Estimates from a network trained on simulations for materials that may not exist (not simulated directly):

## SrTiO$_3$/Y$_x$Bi$_{1-x}$GaO$_3$ (x = 0.5) heterostructure (substrate: SrTiO$_3$(001))
an ML model of a dielectric-dependent hybrid + SOC results
remark: this method failed a lab check
valence-band edge of the first layer above that of the second layer: -0.70 eV

## BiGaO$_3$/NaNbO$_3$ heterostructure (substrate: KTaO$_3$(001))
an ML model of a dielectric-dependent hybrid + SOC results
remark: this method failed a lab check
valence-band edge of the first layer above that of the second layer: 0.71 eV

## KTaO$_3$/Ba$_x$Pb$_{1-x}$TiO$_3$ (x = 0.5) heterostructure (substrate: Ba$_{0.5}$Pb$_{0.5}$Ti$_{0.25}$Ge$_{0.75}$O$_3$(001))
an ML model of a dielectric-dependent hybrid + SOC results
remark: this method failed a lab check
valence-band edge of the first layer above that of the second layer: -1.14 eV

## BiIn0.75Lu0.25O3/PbTiO3 on KTaO3(001)
an ML model of a dielectric-dependent hybrid + SOC results
remark: this method failed a lab check
valence-band edge of the first layer above that of the second layer: -0.18 eV

## KTa0.75Nb0.25O3/Ba0.5Ca0.5HfO3 on SrTiO3(001)
an ML model of a dielectric-dependent hybrid + SOC results
remark: this method failed a lab check
valence-band edge of the first layer above that of the second layer: 0.07 eV

## β-(Al$_x$Ga$_{1-x}$)$_2$O$_3$ (x = 0.75)/β-Al$_x$In$_{1-x}$GaO$_3$ (x = 0.75) heterostructure (substrate: β-Al$_{0.5}$In$_{0.25}$Ga$_{1.25}$O$_3$($\bar{2}$01))
an ML model of a dielectric-dependent hybrid + SOC results
remark: this method failed a lab check
valence-band edge of the first layer above that of the second layer: -0.39 eV

## PbHf$_x$Sn$_{1-x}$O$_3$ (x = 0.75)/Sr$_x$Ca$_{1-x}$ZrO$_3$ (x = 0.5) heterostructure (substrate: LaScO$_3$(001))
an ML model of a dielectric-dependent hybrid + SOC results
remark: this method failed a lab check
valence-band edge of the first layer above that of the second layer: 1.14 eV

## BiScO3/SrTi0.25Ge0.75O3 on BiAl0.5Lu0.5O3(001)
an ML model of a dielectric-dependent hybrid + SOC results
remark: this method failed a lab check
valence-band edge of the first layer above that of the second layer: 0.97 eV